Ca3MgO4 (Pm-3m, #221), chlorine incorporated on the oxygen sublattice
functional: an ML model of the study of a defect (r2SCAN, against HSE06's band edges, with one trapped carrier's self-interaction removed)
remark: further charges may be stable
defect formation energy (DFE) with EF at the center of the band gap, under defect-favoring growth conditions: 0.32 eV

silver metavanadate (AgVO3) (Cm, #8), zirconium incorporated on the vanadium sublattice
functional: an ML model of the study of a defect (r2SCAN, against HSE06's band edges)
remark: further charges may be stable
defect formation energy (DFE) with EF at the center of the band gap, under defect-favoring growth conditions: 1.75 eV

Ca7MgGe8O24 (C2/m, #12), interstitial boron
functional: an ML model of the study of a defect (r2SCAN, against HSE06's band edges)
remark: further charges may be stable
defect formation energy (DFE) with EF at the center of the band gap, under defect-favoring growth conditions: 1.38 eV

La2MoO6 (P2/c, #13), oxygen monovacancy, in the growth that favours it most
functional: ML-r2SCAN with HSE06 band edges
remark: further charges may be stable
formation energy ΔEf with the Fermi level at the center of the bandgap: -1.30 eV

lanthanum tantalate (LaTaO4) (Pbcm, #57), nitrogen incorporated on the oxygen sublattice
functional: an ML model of the study of a defect (r2SCAN, against HSE06's band edges)
remark: further charges may be stable
defect formation energy (DFE) with EF at the center of the band gap, under defect-favoring growth conditions: 1.53 eV

Zn4V2O9 (P21, #4), titanium incorporated on the vanadium sublattice, in the growth that favours it most
functional: ML-r2SCAN with HSE06 band edges
remark: further charges may be stable
formation energy ΔEf with the Fermi level at the center of the bandgap: 1.00 eV

V2WO8 (Cmm2, #35), tungsten self-interstitial, in the growth that favours it most
functional: ML-r2SCAN with HSE06 band edges
remark: further charges may be stable
formation energy ΔEf with the Fermi level at the center of the bandgap: -1.94 eV

LaAsCu2O2Se2 (P4mm), C on As's site, in the growth that favours it most
functional: ML-r2SCAN with HSE06 band edges
remark: further charges may be stable
formation energy ΔEf with the Fermi level at the center of the bandgap: 3.29 eV

PtO2 (R-3m), interstitial O, in the growth that favours it most
functional: ML-r2SCAN+rVV10 with HSE06 band edges
remark: further charges may be stable
formation energy ΔEf with the Fermi level at the center of the bandgap: 2.41 eV

Be2SnSiP4 (I-4, #82), aluminum incorporated on the beryllium sublattice, in the growth that favours it most
functional: ML-r2SCAN with HSE06 band edges
remark: further charges may be stable
formation energy ΔEf with the Fermi level at the center of the bandgap: 0.06 eV

MnScInS3 (Pnma, #62), manganese antisite on the sulfur site, in the growth that favours it most
functional: ML-r2SCAN+rVV10 with HSE06 band edges
remark: further charges may be stable
formation energy ΔEf with the Fermi level at the center of the bandgap: 2.74 eV

lanthanum scandate (LaScO3) (Pnma, #62), scandium monovacancy, in the growth that favours it most
functional: ML-r2SCAN with HSE06 band edges
remark: further charges may be stable
formation energy ΔEf with the Fermi level at the center of the bandgap: 0.34 eV